Estimates for ideal, clean interfaces

Compound & Functional & Remark & Work of separation W_sep [J/m^2] \\
\hline
MnPd(110) grown on TiN(100) & ML-predicted r2SCAN+rVV10 & - & 1.8 \\
FeCo(110) grown on ZrSi(010) & ML-predicted r2SCAN+rVV10 & - & 3.9 \\
TeO2(110) grown on trigonal La2O3(0001) & ML-predicted r2SCAN+rVV10 & - & 0.9 \\
LiO(11-20) grown on SrTiO3(110) & ML-predicted r2SCAN+rVV10 & - & 1.7 \\
Li(110) grown on Ga2AsP(112) [zincblende (110)] & ML-predicted r2SCAN+rVV10 & this method failed a lab check: work of separation & 1.7 \\
Os(10-10) grown on La10Si8O3(10-10) & ML-predicted r2SCAN+rVV10 & - & 3.9 \\
R-3m AgScO2(01-12) on Pnma BiF3(010) & ML-predicted r2SCAN+rVV10 & - & 1 \\
SrTl(110) grown on CaCN2(11-20) & ML-predicted r2SCAN+rVV10 & this method failed a lab check: work of separation & 1.1 \\
Fm-3m Ag(110) on C2/c Ta2O5(110) & ML-predicted r2SCAN+rVV10 & this method failed a lab check: work of separation & 0.8 \\
TbZn(110) grown on TaC(100) & ML-predicted r2SCAN+rVV10 & - & 2.4 \\
P63/mmc Mg(10-11) on Fm-3m YH2(111) & ML-predicted r2SCAN+rVV10 & - & 1.2 \\
WC(10-10) grown on MgAu(110) & ML-predicted r2SCAN+rVV10 & - & 2.4 \\
La2Hf2O7(110) grown on Cs2PbCl6(110) & ML-predicted r2SCAN+rVV10 & - & 0.7 \\
Pt2Si3(0001) grown on SrPd5(10-10) & ML-predicted r2SCAN+rVV10 & - & 4 \\
GdSb(100) grown on Cu2HgGeS4(001) & ML-predicted r2SCAN+rVV10 & this method failed a lab check: work of separation & 1 \\
NaLuS2(0001) grown on monoclinic HfO2(10-1) & ML-predicted r2SCAN+rVV10 & - & 0.5 \\